Estimates for ideal, clean interfaces

[ML-predicted r2SCAN+rVV10] ZrTe(10-11)/ThTe(100) junction: work of separation (WoS) = 2.48 J/m2